These calculated values have been blurred a little, so none is exact

rhombohedral LaAlO3 in R-3c, Mg-on-Al substitution paired with the Mg-on-Al substitution at nearest-neighbour distance by approximate HSE06 (remark: the host may rearrange around Mg_Al–Mg_Al(+2); the host may rearrange around Mg_Al–Mg_Al(+1)) -> transition level above valence band (+2/+1) -0.43 eV
α-quartz SiO2, C at a site normally held by O in the first coordination shell of one C atom in place of a host O atom by approximate HSE06 (remark: C_O–C_O(-4) may not be converged) -> defect-pair binding energy for C_O(-2) + C_O(-2) → C_O–C_O(-4) -2.11 eV
Al2O3 in C2/m, Pt(i) carrying total charge 0, θ-phase by approximate HSE06 -> long-range migration barrier (along [0 1 0]) 0.97 eV
wurtzite GaN, C_N substitution paired with substitutional S on the N sublattice by approximate HSE06 -> binding energy (positive if they attract) (between neutral defects) 3.16 eV
m-HfO2, La_Hf-N_O pair by approximate HSE06 (remark: the host may rearrange around La_Hf–N_O(+3)) -> binding energy of the pair in charge state +3 1.54 eV
silicon, arsenic in place of one silicon atom next to substitutional antimony on the silicon sublattice by approximate HSE06 -> binding energy (positive if they attract) (As_Si(+1) + Sb_Si(+1) + 2 e⁻ → As_Si–Sb_Si(0)) 0.1 eV
4H-SiC, nearest-neighbour pair of S occupying one C site and a single Si vacancy by approximate HSE06 (remark: S_C–v_Si can rearrange into a lower defect; v_Si can rearrange into a lower defect) -> binding energy, neutral complex from neutral partners 6.38 eV
rock-salt MgO, complex of substitutional aluminum on the magnesium sublattice and a Na_Mg substitution by approximate HSE06 -> binding energy (positive if they attract) (between neutral defects) 6.33 eV
zinc-blende InP, Se atom occupying a P site next to substitutional Zn on the In sublattice by approximate HSE06 -> pair binding energy for a Fermi level at mid-gap 0.57 eV
C in Fd-3m, Mg on the C sublattice next to interstitial H by approximate HSE06 -> thermodynamic charge transition level (+1/0) from the valence band 1.68 eV
β-Si3N4 in P63/m, Hf substituting for Si with Si on the N sublattice as its nearest neighbour by approximate HSE06 -> stabilization energy of the pair in Hf_Si(0) + Si_N(0) → Hf_Si–Si_N(0) 0.69 eV
wurtzite AlN, 0 state of Ge on interstitial sites by approximate HSE06 -> activation energy for migration (within the (0 0 1) plane) 0.81 eV
ZrSiO4 in I41/amd, Sn interstitial carrying total charge 0, zircon-type by approximate r2SCAN -> migration energy (along [0 0 1]) 0.42 eV
zinc-blende SiGe, Sn replacing a Ge atom beside B in place of one Ge atom, an ordered alloy by approximate HSE06 (remark: B_Ge–Sn_Ge(-1) can rearrange into a lower defect; Sn_Ge(0) can rearrange into a lower defect) -> binding energy (positive if they attract) (between neutral defects) 0.07 eV
bulk hexagonal BN, Au(i) in the +1 charge state by approximate r2SCAN -> kinetic barrier to long-range diffusion (within the (0 0 1) plane) 0.1 eV
HfZrO4 in Pc, single La atom replacing Zr with substitutional N on the O site as its nearest neighbour, an ordered alloy by approximate HSE06 -> ε(+1/0) − E_V 2.09 eV
WS2, interstitial Sn atoms in charge state +2, bulk 2H by approximate r2SCAN (remark: r2SCAN's barrier changed by -0.31 eV from the smaller supercell to the larger, so it may not be converged in the cell's size) -> migration enthalpy (within the (0 0 1) plane) 0.99 eV
zinc-blende GaAs, nearest-neighbor pair of carbon at an arsenic site and beryllium substituting for gallium by approximate HSE06 -> binding energy (positive if they attract) (Fermi level at mid-gap) -0.89 eV
monoclinic ZrO2 in P21/c, extra F atom between lattice sites with the N-on-O substitution as its nearest neighbour by approximate HSE06 (remark: N_O–F_i can rearrange into a lower defect; F_i can rearrange into a lower defect) -> fixed-charge binding energy for N_O(-1) + F_i(-1) → N_O–F_i(-2) -0.05 eV
zinc-blende ZnS in F-43m, Ag on Zn's site next to a vacancy of Zn by approximate HSE06 (remark: Ag_Zn–v_Zn(+1) can rearrange into a lower defect; the host may rearrange around Ag_Zn–v_Zn(+1); Ag_Zn–v_Zn can rearrange into a lower defect; the host may rearrange around v_Zn(+1)) -> charge-conserving binding energy for Ag_Zn(0) + v_Zn(+1) → Ag_Zn–v_Zn(+1) 0.61 eV
alpha-SnO, N occupying one O site adjacent to a single N atom replacing O by approximate HSE06 -> binding energy evaluated at mid-gap -0.53 eV
β-Ga2O3 in C2/m, C at an O site next to N in place of one O atom by approximate HSE06 (remark: C_O–N_O(+4) may not be converged; the host may rearrange around C_O–N_O(+4)) -> ε(+4/+3) above the valence band maximum 0.45 eV
Y3Al5O12 in Ia-3d, Br interstitial, q = +1, garnet by approximate r2SCAN -> migration enthalpy (in all three dimensions) 0.62 eV
BAs in F-43m, migration of interstitial N, zinc-blende, charge -1 by approximate r2SCAN -> hopping barrier for long-range diffusion (in all three dimensions) 1.99 eV
InGaZnO4 in P2/m, complex of a H_i interstitial and an extra, interstitial O atom, an ordered alloy by approximate HSE06 -> location of ε(+1/-1) above the valence band edge 2.41 eV
tetragonal SrTiO3, interstitial Ge atoms in charge state +4 by approximate r2SCAN -> migration barrier (in all three dimensions) 1.28 eV
Ge in Fd-3m, O(Ge) diffusing via V(Ge) [0], diamond-cubic by approximate HSE06 (remark: At the lowest form or the saddle a carrier is only weakly bound, and spreads over much of the supercell) -> migration enthalpy (in all three dimensions) 0.93 eV
wurtzite ZnO, 1NN complex of a vacancy on the O sublattice with Cu on the Zn sublattice by approximate HSE06 -> complex binding energy for total charge -1 1.06 eV
rutile SnO2, Zn in place of one Sn atom beside a Nb atom occupying a Sn site by approximate HSE06 -> ε(0/-1) − E_V 0.16 eV